Surrogate-model predictions for materials that may not exist (not first-principles results):

Within ML-r2SCAN, Na$_2$CaNb$_2$O$_7$ (space group #35) is found to have an effective mass (holes) of 3 m0. The (011) surface of La2Zn6B14Cl2O29 (space group P-1) was studied in ML-r2SCAN, where its γ$_{surf}$ equals 0.8 J/m². GaAs0.875Sb0.125/InP0.6875Sb0.3125 on InP(001) was studied in ML-HSE06 + spin-orbit coupling (remark: this method failed a lab check), where its conduction-band offset (InP$_{0.6875}$Sb$_{0.3125}$ minus GaAs$_{0.875}$Sb$_{0.125}$) equals 0.0 eV. Within ML-r2SCAN, Fe$_3$CoAg(11$\bar{2}$3) surface (space group #166) is found to have a γ$_{surf}$ of 1.9 J/m². Within ML-HSE06, SiScTaO$_x$N$_y$ glass (Si:Sc:Ta = 89:6:5, O:N = 86:14) (remark: a learned potential made the glass) is found to have a predicted band gap E$_g$ including band-tail states of 4.4 eV. A neutral N vacancy in LuReN2 (space group I-42d) (N-rich) was studied in ML-r²SCAN+rVV10, where its formation energy equals 1.5 eV. Within ML-r2SCAN, CsNaTiS$_3$ (space group #63) is found to have a conduction-band effective mass of 1.2 m0. Within an ML model of a dielectric-dependent hybrid + spin-orbit coupling, the junction between SrHf$_{0.25}$Zr$_{0.75}$O$_3$ and Ag$_{0.5}$Na$_{0.5}$TaO$_3$ grown on BiSc$_{0.25}$In$_{0.75}$O$_3$(001) (remark: this method failed a lab check) is found to have a conduction-band offset (Na$_{0.5}$Ag$_{0.5}$TaO$_3$ minus SrZr$_{0.75}$Hf$_{0.25}$O$_3$) of -1.7 eV. Within ML-HSE06 + spin-orbit coupling, the junction between In$_{0.375}$Al$_{0.1875}$Ga$_{0.4375}$Sb and Hg$_{0.25}$Cd$_{0.75}$S$_{0.4375}$Se$_{0.5625}$ grown on GaAs$_{0.0625}$Sb$_{0.9375}$(001) (remark: this method failed a lab check) is found to have a conduction-band offset (Hg$_{0.25}$Cd$_{0.75}$S$_{0.4375}$Se$_{0.5625}$ minus In$_{0.375}$Al$_{0.1875}$Ga$_{0.4375}$Sb) of -0.9 eV. GaAs0.125P0.625Sb0.25/ZnSe0.5Te0.5 on GaAs(110) was studied in ML-HSE06 + spin-orbit coupling (remark: this method failed a lab check), where its conduction-band offset (ZnSe$_{0.5}$Te$_{0.5}$ minus GaAs$_{0.125}$P$_{0.625}$Sb$_{0.25}$) equals 0.1 eV. Fm-3m ScN(100) on Pnma YF3(010) was studied in ML-r²SCAN+rVV10 with HSE06 band edges, where its valence-band offset (ScN minus YF$_3$) equals 6.3 eV. GaTiN$_2$ (space group #156) was studied in ML-r2SCAN, where its shear elastic modulus equals 107 GPa. P-3m1 Ta2C(10-10) on Pnnm FeSe2(010) was studied in ML-r²SCAN+rVV10 with HSE06 band edges (remark: this method failed a lab check), where its barrier height Φ$_{Bn}$ equals 1.2 eV. Within ML-r2SCAN, HfCr6Ge6 (space group Amm2) is found to have a shear elastic modulus of 86 GPa. Within ML-r²SCAN+rVV10, Tl(0001)/ZnGa$_2$O$_4$(001) (remark: this method failed a lab check) is found to have an interface separation energy of 0.7 J/m². V$_{14}$Cr$_{14}$Ni$_3$Os$_2$W$_7$ (space group #63) was studied in ML-PBEsol, where its intrinsic resistivity at 300 K equals 23 uOhm cm.